Mn3V4Cu3Pd6 (No. 143) / ML-r2SCAN meta-GGA / size of the spin polarisation at Fermi level 2 %